Approximate values from a learned model for real and hypothetical materials (not simulated directly).

Crystal & Symmetry & Case & Method & Remark & Result \\
\hline
Al$_{2}$YbSi$_{2}$O$_{8}$ & P-3c1, No. 165 & - & ML-r2SCAN & - & unscreened plasma frequency 0.57 eV \\
In$_{0.4375}$Ga$_{0.5625}$As/GaSb heterostructure, strained to Si (001) & - & - & ML-HSE06 + spin-orbit coupling & this method failed a lab check & valence-band offset (first layer minus the second layer) -0.95 eV \\
tetragonal Si$_{3}$Ge(210) [diamond structure (310)]/tetragonal AgAuF$_{4}$(101) junction & - & - & ML-r2SCAN+rVV10 & this method failed a lab check & W$_{sep}$ 3.43 J m-2 \\
Sr4Ca2O & I4/mmm & (001) surface & ML-r2SCAN & - & surface formation energy 0.36 J m-2 \\
zirconium dioxide & P2$_{1}$/c, No. 14 & Sc at the Zr position & ML-r2SCAN & further charges may be stable & acceptor ionization energy (1-/0) 0.69 eV \\
SnAu$_{3}$La$_{2}$ & Pmm2, No. 25 & - & ML-r2SCAN & - & enthalpy of formation -0.89 eV atom⁻¹ \\
H in Ag at 500 K & - & - & ML-r2SCAN & - & Gibbs free energy of grain boundary segregation 0.00 eV \\
P4/nmm AcOBr(001) on Pmc21 AlGaN2(010) [wurtzite (10-10)] & - & - & ML-r2SCAN+rVV10 & this method failed a lab check & W$_{sep}$ 0.46 J m-2 \\